Estimates for ideal, clean interfaces

estimated r²SCAN+rVV10 run on film of tetragonal TiH2(101) on cubic CaSe(100) (remark: this method failed a lab check: work of separation) finished: work of interfacial separation = 0.54 J/m²